Estimates for ideal, clean interfaces

Within surrogate r2SCAN+rVV10, the P6/mmm HfB2(10-11)/P6_3/mmc Mg(0001) interface is found to have a separation work of 2.31 J/m2.
the interface between Nb(110) and tugarinovite-type WO2(100) was studied in surrogate r2SCAN+rVV10 (remark: this method has passed no lab check, and failed one on pairs that react), where its ideal work of separation (W_sep) equals 3.01 J/m2.
the P6_3/mmc PtSn(10-10)/P4/mmm BaNb4O6(100) interface was studied in surrogate r2SCAN+rVV10, where its separation work equals 2.19 J/m2.
the I4/m Nb5Se4(110)/R-3m CuInO2(11-20) interface was studied in surrogate r2SCAN+rVV10 (remark: this method failed a lab check: work of separation), where its separation work equals 1.1 J/m2.
Within surrogate r2SCAN+rVV10, I4/mcm Hf2Ge(101) on Pbam Ru5Si3(010) is found to have a separation work of 4.17 J/m2.
Within surrogate r2SCAN+rVV10, the P6_3/mmc YCuO2(11-22)/Pm-3m BaSnO3(110) interface is found to have a separation work of 1.92 J/m2.
Within surrogate r2SCAN+rVV10, the P4/mmm FePt(001)/P6_3/mmc YCuO2(11-20) interface (remark: this method failed a lab check: work of separation) is found to have a separation work of 1.6 J/m2.
the I4/mmm Ba2PbO4(001)/Cmcm KCuO2(010) interface was studied in surrogate r2SCAN+rVV10, where its separation work equals 0.58 J/m2.
the I-42d SiO2(001)/P6_3/mmc BaNiO3(11-20) interface was studied in surrogate r2SCAN+rVV10, where its separation work equals 2.67 J/m2.
the Immm Nb3B4(001)/R-3m HgIn(01-12) interface was studied in surrogate r2SCAN+rVV10, where its separation work equals 2.6 J/m2.
P63/mmc Dy(10-10) on Pm-3m YZn(111) was studied in surrogate r2SCAN+rVV10, where its separation work equals 2.31 J/m2.
Within surrogate r2SCAN+rVV10, the P4_2/mnm SnO2(100)/C2/m As2Te3(001) interface is found to have a separation work of 0.36 J/m2.
P4/mmm Sr2Nb5O9(001) on Fm-3m RbCl(100) was studied in surrogate r2SCAN+rVV10 (remark: this method failed a lab check: work of separation), where its separation work equals 0.5 J/m2.
Within surrogate r2SCAN+rVV10, the Imm2 Cu2GeTe3(121)/P6/mmm LaZn5(0001) interface is found to have a separation work of 1.64 J/m2.
P6222 NbSi2(0001) on F-43m NbRuSb(110) was studied in surrogate r2SCAN+rVV10 (remark: this method failed a lab check: work of separation), where its separation work equals 3.33 J/m2.
the Fm-3m Al(100)/Pm-3m Ti3InN(100) interface was studied in surrogate r2SCAN+rVV10, where its separation work equals 2.89 J/m2.
the Fm-3m Ir2P(110)/Fm-3m Mg2Si(110) interface was studied in surrogate r2SCAN+rVV10 (remark: this method failed a lab check: work of separation), where its separation work equals 3 J/m2.
Within surrogate r2SCAN+rVV10, the interface between Ag(001) and rock salt-type NbN(001) (remark: this method has passed no lab check, and failed one on pairs that react) is found to have an ideal work of separation (W_sep) of 1.54 J/m2.
Pm-3m NbRh3(110) on Pm-3m PrMg(110) was studied in surrogate r2SCAN+rVV10, where its separation work equals 3.94 J/m2.
the P6_3/mmc Ti2AlC(0001)/Pnma Ni3B(011) interface was studied in surrogate r2SCAN+rVV10, where its separation work equals 5.1 J/m2.
Within surrogate r2SCAN+rVV10, the R-3m GaGeTe(0001)/R3m Sb2TeSe2(0001) interface is found to have a separation work of 0.28 J/m2.
the P-62m Pd2Si(10-10)/Cmcm ZrGe2(010) interface was studied in surrogate r2SCAN+rVV10, where its separation work equals 2.83 J/m2.
Within surrogate r2SCAN+rVV10, the F-43m ZnS(111)A/P-3m1 ZrS2(0001) interface is found to have a separation work of 0.17 J/m2.
the interface between Zr(0001) and rutile-type OsO2(101) was studied in surrogate r2SCAN+rVV10 (remark: this method has passed no lab check, and failed one on pairs that react), where its ideal work of separation (W_sep) equals 5.55 J/m2.